Approximate values: calculated results with some random noise added.

With the approximate HSE06 hybrid DFT functional, the binding energy of the complex for neutral defects (positive = bound) for the lanthanum–hydrogen complex (La_Sr–H_i) in tetragonal strontium titanium oxide (I4/mcm, no. 140) (remark: sensitive to the host's soft mode; the perfect host can distort, which the reference lacks) works out to about -0.3 eV.
Density functional theory with approximate HSE06 hybrid DFT puts the binding energy of the complex for neutral defects (positive = bound) for the calcium–fluorine complex (CaHf–FO) in monoclinic hafnium dioxide (remark: the host may rearrange around Ca_Hf(0)) at about 5.09 eV.
Approximate HSE06 hybrid DFT puts the binding energy of the complex for neutral defects (positive = bound) for N on Ge's site next to interstitial O in diamond-cubic Ge (Fd-3m) at about 1.14 eV.
When the germanium–fluorine complex (Ge_Ga–F_i) in wurtzite gallium mononitride (P63mc, no. 186) (remark: F_i can rearrange into a lower defect) is treated with approximate HSE06 hybrid DFT, the binding energy of the complex for neutral defects (positive = bound) is about 2.73 eV.
For reference, the approximate HSE06 hybrid DFT binding energy of the complex for neutral defects (positive = bound) for the cadmium–hydrogen complex (Cd_Ga–H_i) in hexagonal gallium mononitride is 3.90 eV.
With the approximate HSE06 hybrid DFT functional, the binding energy of the complex for neutral defects (positive = bound) for the chlorine–vacancy complex (ClC–VSi) in 4H-carborundum (P63mc, no. 186) (remark: v_Si can rearrange into a lower defect) works out to about 7.38 eV.
Using approximate HSE06 hybrid DFT, we find that the binding energy of the complex for neutral defects (positive = bound) for the phosphorus–scandium complex (PSi–ScSi) in 4H-carborundum is about 3.48 eV.
According to approximate HSE06 hybrid DFT, the binding energy of the complex for neutral defects (positive = bound) for the carbon–carbon complex (CAs–CAs) in cubic boron monoarsenide (F-43m, no. 216) equals 0.45 eV.
Approximate HSE06 hybrid DFT | the nitrogen–vacancy complex (NC–VC) in 3C-carborundum | binding energy of the complex for neutral defects (positive = bound) | 0.48 eV
The approximate HSE06 hybrid DFT prediction for the binding energy of the complex for neutral defects (positive = bound) of Ga on As's site next to Te on As's site in zinc-blende GaAs (F-43m) is about 1.28 eV.
We report the approximate HSE06 hybrid DFT binding energy of the complex for neutral defects (positive = bound) for the magnesium–sulfur complex (MgGa–SP) in zinc-blende gallium monophosphide as about 2.93 eV.
Entry for the fluorine–antimony complex (FO–SbGe) in argutite (germanium oxide): approximate HSE06 hybrid DFT binding energy of the complex for neutral defects (positive = bound) = about 0.06 eV.
